Au1 Bi8 Pt3 (C2/m) by ML-r²SCAN+rVV10 => Drude plasma energy ħΩ_p 4.4 eV